At the ML-r²SCAN with hybrid band edges level, a Ti₀.₈Zr₀.₂O₂/GaN gate stack (remark: a learned potential made the glass; this method failed a lab check) shows a ΔEc (barrier for electrons) of 0.67 eV.
According to ML-r²SCAN with hybrid band edges, a Si₀.₆Ti₀.₄O₁.₇₁N₀.₁₉/Ge gate stack (remark: a learned potential made the glass; this method failed a lab check) has a ΔEc (barrier for electrons) of 2.11 eV.
At the ML-r²SCAN with hybrid band edges level, amorphous Si0.8Nb0.2O1.28N0.55 on GaN (remark: a learned potential made the glass; this method failed a lab check) shows a ΔEc (barrier for electrons) of 1.82 eV.
According to ML-r²SCAN with hybrid band edges, a BO₁.₀₉N₀.₂₇/InAlAs₂ gate stack (remark: a learned potential made the glass; this method failed a lab check) has a ΔEc (barrier for electrons) of 3.63 eV.
At the ML-r²SCAN with hybrid band edges level, a Ba₀.₈Be₀.₂O₁.₁/4H-SiC gate stack (remark: a learned potential made the glass; this method failed a lab check) shows a ΔEc (barrier for electrons) of -0.22 eV.
According to ML-r²SCAN with hybrid band edges, a Be₀.₇Sr₀.₃O/Si gate stack (remark: a learned potential made the glass; this method failed a lab check) has a ΔEc (barrier for electrons) of 2.01 eV.
At the ML-r²SCAN with hybrid band edges level, a Ta₀.₈Y₀.₂O₂.₃/InP gate stack (remark: a learned potential made the glass; this method failed a lab check) shows a ΔEc (barrier for electrons) of 2.03 eV.
At the ML-r²SCAN with hybrid band edges level, a Rh₂O₃/GaP gate stack (remark: a learned potential made the glass; this method failed a lab check) shows a ΔEc (barrier for electrons) of 0.25 eV.
According to ML-r²SCAN with hybrid band edges, an In₀.₆Si₀.₄O₁.₇/SiGe gate stack (remark: a learned potential made the glass; this method failed a lab check) has a ΔEc (barrier for electrons) of -0.08 eV.
According to ML-r²SCAN with hybrid band edges, a Nb₀.₈Ga₀.₂O₁.₉/4H-SiC gate stack (remark: a learned potential made the glass; this method failed a lab check) has a ΔEc (barrier for electrons) of -0.19 eV.
According to ML-r²SCAN with hybrid band edges, a Hf₀.₉Sr₀.₁O₁.₆₃N₀.₁₈/InGaAs₂ gate stack (remark: a learned potential made the glass; this method failed a lab check) has a ΔEc (barrier for electrons) of 2.72 eV.
According to ML-r²SCAN with hybrid band edges, a Mg₀.₈P₀.₂O₁.₃/GaN gate stack (remark: a learned potential made the glass; this method failed a lab check) has a ΔEc (barrier for electrons) of 2.21 eV.
At the ML-r²SCAN with hybrid band edges level, a Hf₀.₇Ge₀.₃O₂/Ge₇Sn gate stack (remark: a learned potential made the glass; this method failed a lab check) shows a ΔEc (barrier for electrons) of 2.82 eV.
At the ML-r²SCAN with hybrid band edges level, a La₀.₉Tm₀.₁O₁.₅/GaN gate stack (remark: a learned potential made the glass; this method failed a lab check; 4f levels left out) shows a ΔEc (barrier for electrons) of 1.66 eV.
At the ML-r²SCAN with hybrid band edges level, amorphous La2S3 on Si3Ge (remark: a learned potential made the glass; this method failed a lab check) shows a ΔEc (barrier for electrons) of 1.46 eV.
According to ML-r²SCAN with hybrid band edges, a Sc₀.₈Ta₀.₂O₁.₇/SiGe gate stack (remark: a learned potential made the glass; this method failed a lab check) has a ΔEc (barrier for electrons) of 1.79 eV.
According to ML-r²SCAN with hybrid band edges, a ZrO₂/SiGe gate stack (remark: a learned potential made the glass; this method failed a lab check) has a ΔEc (barrier for electrons) of 1.47 eV.
According to ML-r²SCAN with hybrid band edges, an Al₀.₉La₀.₁O₁.₅/monolayer WSe₂ gate stack (remark: a learned potential made the glass; this method failed a lab check) has a ΔEc (barrier for electrons) of 1.71 eV.
According to ML-r²SCAN with hybrid band edges, a Hf₀.₆P₀.₄O₂.₂/GaAs gate stack (remark: a learned potential made the glass; this method failed a lab check) has a ΔEc (barrier for electrons) of 2.92 eV.
At the ML-r²SCAN with hybrid band edges level, a Sc₀.₈Ti₀.₂O₁.₆/4H-SiC gate stack (remark: a learned potential made the glass; this method failed a lab check) shows a ΔEc (barrier for electrons) of 0.18 eV.
According to ML-r²SCAN with hybrid band edges, a Ti₀.₆Zr₀.₄O₂/GaAs gate stack (remark: a learned potential made the glass; this method failed a lab check) has a ΔEc (barrier for electrons) of 0.82 eV.
According to ML-r²SCAN with hybrid band edges, an Y₀.₇Mg₀.₃O₁.₃₅/GaN gate stack (remark: a learned potential made the glass; this method failed a lab check) has a ΔEc (barrier for electrons) of 1.32 eV.
According to ML-r²SCAN with hybrid band edges, a Ti₀.₆Be₀.₄O₁.₃₇N₀.₁₅/monolayer WS₂ gate stack (remark: a learned potential made the glass; this method failed a lab check) has a ΔEc (barrier for electrons) of 0.44 eV.
According to ML-r²SCAN with hybrid band edges, amorphous La0.7B0.3O1.5 on monolayer MoTe2 (remark: a learned potential made the glass; this method failed a lab check) has a ΔEc (barrier for electrons) of 3.20 eV.